Surrogate-model predictions

[surrogate r2SCAN+rVV10] orthorhombic Cu3Ge (001) deposited on B2 HoMg (100): separation work = 2.73 J/m2